Estimates from a network trained on simulations (not simulated directly)

When amorphous zirconium silicon zinc oxynitride (Zr0.77Si0.14Zn0.09O0.764N0.764) is calculated with ML-r2SCAN+rVV10 (remark: a learned potential made the glass), the formation energy is -2.42 eV/atom.
We ran ML-r2SCAN+rVV10 on melt-quenched amorphous (TiO₂)₀.₉₁₃(Li₂O)₀.₀₈₇ (remark: a learned potential made the glass) and found that its formation energy is -3.22 eV/atom.
We ran ML-r2SCAN+rVV10 on amorphous Si56B13Ni6N25 at 2.131 g/cm³ (remark: a learned potential made the glass) and found that its formation energy is -0.25 eV/atom.
We ran ML-r2SCAN+rVV10 on amorphous La53Co27Al20 oxide (remark: a learned potential made the glass) and found that its formation energy is -3.19 eV/atom.
When amorphous Si89Hf11 oxide is calculated with ML-r2SCAN+rVV10 (remark: a learned potential made the glass), the formation energy is -3.03 eV/atom.
We ran ML-r2SCAN+rVV10 on melt-quenched amorphous Ga₁₈Ge₄₃Te₃₉ (at.%) (remark: a learned potential made the glass) and found that its formation energy is -0.02 eV/atom.
We ran ML-r2SCAN+rVV10 on amorphous Zn60W16Ge13Si11 oxide (remark: a learned potential made the glass) and found that its formation energy is -1.95 eV/atom.
We ran ML-r2SCAN+rVV10 on melt-quenched amorphous Hf₀.₈₁Zr₀.₁₉O₀.₈₆N₀.₇₆ (remark: a learned potential made the glass) and found that its formation energy is -2.74 eV/atom.
We ran ML-r2SCAN+rVV10 on melt-quenched amorphous Sb₁₆Te₄₀Se₄₄ (at.%) (remark: a learned potential made the glass) and found that its formation energy is 0.01 eV/atom.
We ran ML-r2SCAN+rVV10 on melt-quenched amorphous Si₅₇N₃₆C₇ (density 2.501 g/cm³) (remark: a learned potential made the glass) and found that its formation energy is -0.50 eV/atom.
When melt-quenched amorphous (Al₂O₃)₀.₂₅₂(ZrO₂)₀.₃₉₅(SrO)₀.₂₄₅(Ta₂O₅)₀.₁₀₉ is calculated with ML-r2SCAN+rVV10 (remark: a learned potential made the glass), the formation energy is -3.36 eV/atom.
We ran ML-r2SCAN+rVV10 on melt-quenched amorphous (ZnO)₀.₄₉₇(Al₂O₃)₀.₁₈₃(HfO₂)₀.₁₈₉(ZrO₂)₀.₁₃ (remark: a learned potential made the glass) and found that its formation energy is -2.79 eV/atom.
We ran ML-r2SCAN+rVV10 on melt-quenched amorphous (SiO₂)₀.₇₅(Ta₂O₅)₀.₁₃₈(Y₂O₃)₀.₁₁₃ (remark: a learned potential made the glass) and found that its formation energy is -3.12 eV/atom.
We ran ML-r2SCAN on a-W₇₄Co₁₄Mo₁₂ (at.%) (remark: a learned potential made the glass) and found that its formation energy is 0.38 eV/atom.
We ran ML-r2SCAN+rVV10 on amorphous Hf59Sc41 oxynitride with 22% N (remark: a learned potential made the glass) and found that its formation energy is -3.29 eV/atom.
We ran ML-r2SCAN on a-Ti₆₅W₁₉B₁₆ (at.%) (remark: a learned potential made the glass) and found that its formation energy is -0.03 eV/atom.
We ran ML-r2SCAN+rVV10 on melt-quenched amorphous (Ta₂O₅)₀.₂₄₄(BaO)₀.₄₇₃(Al₂O₃)₀.₁₉₈(Na₂O)₀.₀₈₄ (remark: a learned potential made the glass) and found that its formation energy is -3.16 eV/atom.
When amorphous Nb97In3 oxide is calculated with ML-r2SCAN+rVV10 (remark: a learned potential made the glass), the formation energy is -2.82 eV/atom.
When amorphous La46Hf28Ga26 oxide is calculated with ML-r2SCAN+rVV10 (remark: a learned potential made the glass), the formation energy is -3.34 eV/atom.
We ran ML-r2SCAN+rVV10 on melt-quenched amorphous (BaO)₀.₉₇₄(La₂O₃)₀.₀₂₆ (remark: a learned potential made the glass) and found that its formation energy is -2.78 eV/atom.
We ran ML-r2SCAN+rVV10 on melt-quenched amorphous (TiO₂)₀.₅₇₁(SnO₂)₀.₃₃(In₂O₃)₀.₀₉₉ (remark: a learned potential made the glass) and found that its formation energy is -2.62 eV/atom.
We ran ML-r2SCAN on amorphous Zr81Al19 (remark: a learned potential made the glass) and found that its formation energy is -0.08 eV/atom.
When melt-quenched amorphous (SiO₂)₀.₆₇₉(Nb₂O₅)₀.₂₅₈(ZrO₂)₀.₀₆₃ is calculated with ML-r2SCAN+rVV10 (remark: a learned potential made the glass), the formation energy is -2.92 eV/atom.
We ran ML-r2SCAN+rVV10 on melt-quenched amorphous Si₀.₉Zr₀.₁O₁.₃₃N₀.₄₄ (remark: a learned potential made the glass) and found that its formation energy is -2.46 eV/atom.
We ran ML-r2SCAN on a-Hf₄₂Zr₃₁Ta₁₈Si₉ (at.%) (remark: a learned potential made the glass) and found that its formation energy is -0.01 eV/atom.
When melt-quenched amorphous In₆₉O₃₁ (at.%, density 2.115 g/cm³) is calculated with ML-r2SCAN+rVV10 (remark: a learned potential made the glass), the formation energy is -0.67 eV/atom.
We ran ML-r2SCAN on a-Fe₇₀Co₁₄Ge₉B₇ (at.%) (remark: a learned potential made the glass) and found that its formation energy is 0.05 eV/atom.
We ran ML-r2SCAN+rVV10 on amorphous In54Ge40Sn6 oxide (remark: a learned potential made the glass) and found that its formation energy is -1.77 eV/atom.
When melt-quenched amorphous (Al₂O₃)₀.₅₀₉(Lu₂O₃)₀.₂₁₆(SiO₂)₀.₂₇₆ is calculated with ML-r2SCAN+rVV10 (remark: a learned potential made the glass), the formation energy is -3.32 eV/atom.
We ran ML-r2SCAN+rVV10 on melt-quenched amorphous TiO₀.₃₈N₁.₀₈ (remark: a learned potential made the glass) and found that its formation energy is -2.00 eV/atom.
We ran ML-r2SCAN on a-Fe₆₇Y₁₃P₂₀ (at.%) (remark: a learned potential made the glass) and found that its formation energy is -0.26 eV/atom.
We ran ML-r2SCAN on amorphous Ca73Zr22Fe5 (remark: a learned potential made the glass) and found that its formation energy is 0.17 eV/atom.